Approximate values: calculated results with some random noise added.

The approximate hybrid DFT (HSE06) pairing energy (positive = bound) for Fermi level at the conduction band minimum for a nearest-neighbor Sr_Hf–W_Hf pair in monoclinic HfO₂ (remark: some electrons of W_Hf(-3) may be the host's own) is -0.8 eV.
Here the pairing energy (positive = bound) for Mg_In (q = -1) + V_In (q = 0) → (Mg_In–V_In) (q = -1) for a nearest-neighbor Mg_In–V_In pair in c-In₂O₃ is given by approximate PBE0 as 0.54 eV.
Modelling Sb for Si in plane 5 (site 1, with 4 Si as neighbours) at a contact of amorphous Mo0.33Si0.67 on Si, sample 2 with approximate HSE06 + SOC, one finds that the E_seg relative to the bulk is about -0.35 eV.
In the approximate HSE06 + SOC description of the In₀.₆₈₇₅Al₀.₃₁₂₅P/AlAs heterojunction, pseudomorphic on GaAs(001), the VBO (In₀.₆₈₇₅Al₀.₃₁₂₅P − AlAs) is about -0.02 eV.
Applied to Zn on Al's site next to a vacancy of Al in alpha-Al2O3 (R-3c) (remark: Zn_Al–v_Al(0) can rearrange into a lower defect; Zn_Al–v_Al can rearrange into a lower defect; v_Al can rearrange into a lower defect), approximate hybrid DFT (HSE06) gives the pairing energy (positive = bound) for neutral defects as about 0.69 eV.
For a nearest-neighbor La_Zr–Nb_Zr pair in monoclinic ZrO₂ (P2₁/c), we find the approximate hybrid DFT (HSE06) pairing energy (positive = bound) for neutral defects to be 3.45 eV.
What does approximate HSE06 + SOC give for the E_seg relative to the bulk of the Sn_Si defect coordinated to 1 Ti and 4 Si at site 4 in plane 2 of Si/a-Ti₀.₅₀Si₀.₅₀ junction sample 15? about -0.10 eV.
Our approximate r2SCAN+rVV10 with HSE06 band edges estimate of the CBO (AlAs − SrMg₂Sb₂) for the cubic AlAs(110)/trigonal SrMg₂Sb₂(0001) heterojunction is 0.28 eV.
